These calculated values have been blurred a little, so none is exact

We ran approximate r2SCAN on Na_i^+1 in rhombohedral LaAlO3 and found that its migration enthalpy (in all three dimensions) is 1.05 eV. We ran approximate r2SCAN on Ge(Y) diffusing via V(Y) carrying total charge -2 in Y2O3 (bixbyite) and found that its hopping barrier for long-range diffusion (in all three dimensions) is 2.77 eV.